Estimates for ideal, clean interfaces

Im-3m Cs(110) on R-3c LaAlO3(10-14) was studied in estimated r2SCAN+rVV10 (remark: this method failed a lab check: work of separation), where its work of separation equals 0.48 J/m².
Within estimated r2SCAN+rVV10, I4/mmm In(110) on Fm-3m La(111) is found to have a work of separation of 2.02 J/m².
Within estimated r2SCAN+rVV10, Pd3Te2(010) grown on ScAs(100) is found to have a work of separation of 1.55 J/m².
P2/c GdTaO4(001) on F-43m BeTe(110) was studied in estimated r2SCAN+rVV10, where its work of separation equals 1.06 J/m².
Ni(100) grown on Y2Ge2O7(001) was studied in estimated r2SCAN+rVV10 (remark: this method failed a lab check: work of separation), where its work of separation equals 1.21 J/m².
Al(110) grown on CuAlSe2(110) was studied in estimated r2SCAN+rVV10 (remark: this method failed a lab check: work of separation), where its work of separation equals 0.89 J/m².
Within estimated r2SCAN+rVV10, Co(0001) in contact with tugarinovite-type MoO2(−101) (remark: this method has passed no lab check, and failed one on pairs that react) is found to have a work of separation of 1.96 J/m².
Within estimated r2SCAN+rVV10, P4/nmm LaCuOSe(101) on Pm-3m SrTiO3(100) is found to have a work of separation of 1.51 J/m².
Within estimated r2SCAN+rVV10, cubic GaN(110) grown on cubic ZnS(110) is found to have a work of separation of 0.87 J/m².
TiN(100) grown on Ni3C(10-14) was studied in estimated r2SCAN+rVV10, where its work of separation equals 2.85 J/m².
Fm-3m ThN(111) on P3121 GaPO4(0001) was studied in estimated r2SCAN+rVV10 (remark: this method failed a lab check: work of separation), where its work of separation equals 3.42 J/m².
Cr5B3(001) grown on TaAs(001) was studied in estimated r2SCAN+rVV10, where its work of separation equals 5.65 J/m².
Within estimated r2SCAN+rVV10, Nb3Au(110) grown on TiIr3(110) is found to have a work of separation of 6.46 J/m².
Within estimated r2SCAN+rVV10, CoGe2(110) grown on Al(110) is found to have a work of separation of 2.91 J/m².
Within estimated r2SCAN+rVV10, Rb2Te(110) grown on LaYO3(100) is found to have a work of separation of 0.84 J/m².
Cd2GeAs4(001) grown on Ba2ZnBi2(010) was studied in estimated r2SCAN+rVV10, where its work of separation equals 0.66 J/m².
Within estimated r2SCAN+rVV10, Ru5Si3(100) grown on Al(110) is found to have a work of separation of 4.08 J/m².
Within estimated r2SCAN+rVV10, YPt2(100) grown on Er(10-10) is found to have a work of separation of 3.67 J/m².
P6/mmm LaGa2(0001) on F-43m SiC(110) was studied in estimated r2SCAN+rVV10 (remark: this method failed a lab check: work of separation), where its work of separation equals 2.65 J/m².
Within estimated r2SCAN+rVV10, YMg(100) grown on Y4C5(010) is found to have a work of separation of 2.97 J/m².
Within estimated r2SCAN+rVV10, W(110) on HfSiO4(101) (zircon structure) (remark: this method failed a lab check: a work of adhesion's change between two substrates) is found to have a work of separation of 1.67 J/m².
Within estimated r2SCAN+rVV10, Ni(111) in contact with FeSi-type CoSi(001) (remark: this method has passed no lab check, and failed one on pairs that react) is found to have a work of separation of 3.96 J/m².
P-6m2 ZrTe(10-10) on R-3m RbLuO2(10-14) was studied in estimated r2SCAN+rVV10 (remark: this method failed a lab check: work of separation), where its work of separation equals 0.42 J/m².
Zr3Al3C5(0001) grown on LaNi2(111) was studied in estimated r2SCAN+rVV10, where its work of separation equals 2.34 J/m².